Surrogate-model predictions

film of trigonal AlPO₄(0001) on rhombohedral Ga₂O₃(0001)
functional: ML-r2SCAN+rVV10
work of separation: 2.2 J/m²